Neural-network predictions for possibly hypothetical materials (not calculations):

| Crystal | Functional | Interface energy [J/m²] |
|---|---|---|
| TaAl3/AlGaAs2(001) interface | ML-r2SCAN | 1.17 |
| VZn3/BeTe(001) interface | ML-r2SCAN | 0.88 |
| TiPt3/3C-SiC(100) interface | ML-r2SCAN | 1.01 |
| Zr on GaSb(110) | ML-r2SCAN | -0.83 |